Machine-learning estimates, not calculations

cubic Ca(111) on orthorhombic SrGd2O4(100) by surrogate r2SCAN+rVV10 (remark: this method failed a lab check: work of separation) → ideal work of separation (W_sep) 1.34 J m⁻²
cubic LaZn(100) on SiO2(001) (I-42d) by surrogate r2SCAN+rVV10 (remark: this method failed a lab check: work of separation) → ideal work of separation (W_sep) 2.75 J m⁻²
I4/mcm Mo2B(101) on Fm-3m BaS(100) by surrogate r2SCAN+rVV10 (remark: this method failed a lab check: work of separation) → ideal work of separation (W_sep) 1.32 J m⁻²
tetragonal CdSnP2(110) on P-AuBr(001) by surrogate r2SCAN+rVV10 → ideal work of separation (W_sep) 0.24 J m⁻²
hexagonal Zr(10-10) on orthorhombic AlGaN2(100) [wurtzite (11-20)] by surrogate r2SCAN+rVV10 (remark: this method failed a lab check: work of separation) → ideal work of separation (W_sep) 3.1 J m⁻²
tetragonal Ta2Ni(110) on orthorhombic BaBr2(001) by surrogate r2SCAN+rVV10 (remark: this method failed a lab check: work of separation) → ideal work of separation (W_sep) 1.24 J m⁻²
cubic ScPdSb(100) on cubic InAs(110) by surrogate r2SCAN+rVV10 → ideal work of separation (W_sep) 1.13 J m⁻²
hexagonal YGa2(0001) on tetragonal BaNb4O6(001) by surrogate r2SCAN+rVV10 → ideal work of separation (W_sep) 2.13 J m⁻²